# Learned estimates of DFT results for possibly hypothetical materials

Formula  Space group  Case  Functional  Remark  Result
tetragonal In2S3  -  In-on-S antisite defect (InS)  ML-HSE06  further charges may be stable  donor level (+1/0) above Ev 1.87 eV
Ba2Ag  No. 62  -  ML-r²SCAN+rVV10  -  enthalpy of formation -0.14 eV/atom
Mo with Br in solid solution (600 K)  -  -  ML-r2SCAN  -  grain-boundary segregation free energy ΔG_seg -1.75 eV
SiTeSeS glass (atomic ratio Si:Te:Se:S = 17:19:30:34)  -  -  ML-r²SCAN+D3  a learned potential made the glass  estimated Eg (without band tails) 1.58 eV
K2Na14SeS7  No. 194  -  ML-r2SCAN  -  compression modulus 27.3 GPa
ML BiOBr on a Hf(0001) electrode  -  -  ML-r²SCAN+rVV10 with HSE06 band edges  this method failed a lab check  Schottky barrier to the conduction band -0.69 eV
IrMg on amorphous HfSiO4  -  -  ML-r2SCAN  a learned potential made the glass; this method failed a lab check  Φm,eff 3.79 eV
TiTa2Ir3  No. 65  -  ML-r²SCAN, quasi-harmonic to first order  -  r2SCAN-calculated average linear thermal expansivity at T = 300 K 7.0 ppm/°C
PdTi9O20  Fmmm  temperature: 300  ML-r2SCAN  -  Tr(κL)/3 of the isotopically pure material at 300 K (BTE, r2SCAN functional) 4.6 W m-1 K-1
Cd3Te2H2CO9  P1  -  ML-r²SCAN+rVV10  -  conduction-band effective mass 1.60 m_e
AlSb(110) with a Pd3Sn overlayer  -  -  ML-r2SCAN  -  energy per unit interface area -0.01 J m-2
ZnAl4Sb4S  No. 82  (100) surface plane  ML-r²SCAN+rVV10  -  surface energy σ 0.74 J m-2
Cd2BeO3  No. 186  -  ML-r2SCAN  -  hole mass 1.91 m_e
β-Ga0.75Al1.25O3/β-Al1.25In0.25Ga0.5O3 heterojunction (substrate: β-Al0.75In0.25GaO3(010))  -  -  an ML model of a dielectric-dependent hybrid with spin–orbit coupling  this method failed a lab check  valence band offset of β-Al1.25Ga0.75O3 with respect to β-Al1.25In0.25Ga0.5O3 0.08 eV
Ge0.21875Si0.78125/Sn0.125Si0.875 heterojunction (substrate: Si0.25Ge0.75(110))  -  -  ML-HSE06 with spin–orbit coupling  this method failed a lab check  conduction band offset of Si0.875Sn0.125 with respect to Si0.78125Ge0.21875 -0.02 eV
FrTlO2  No. 166  -  ML-r2SCAN  -  hole mass 1.91 m_e
Ir2Be3Si  R3m  -  ML-r2SCAN  -  room-temperature resistivity 29.1 micro-ohm cm
Al0.5625In0.4375Sb/In0.375Al0.25Ga0.375Sb heterojunction (substrate: GaSb(001))  -  -  ML-HSE06 with spin–orbit coupling  this method failed a lab check  conduction band offset of In0.375Al0.25Ga0.375Sb with respect to In0.4375Al0.5625Sb -0.28 eV
BeZrN2  Pna21  interstitial Li  ML-HSE06  further charges may be stable  donor level (+1/0) above Ev 3.29 eV
BaSc4Zn  No. 123  -  ML-r2SCAN  -  estimated E_gap 0.00 eV
In3Ge  No. 122  (001) surface plane  an ML model of the study of adsorption in HSE06+D4 (starting from r²SCAN's structures)  -  adsorption energy E_ads of OH calculated using HSE06 with the D4 dispersion correction 0.05 eV
SrMg3ZnAg  No. 12  -  ML-r2SCAN  -  ħω_p 4.80 eV
Bi24SbAs23  No. 157  (10-10) surface plane  ML-r²SCAN+rVV10  -  surface energy σ 0.53 J m-2
LaB2O4F  Pbca  -  ML-r2SCAN  -  estimated E_gap 5.68 eV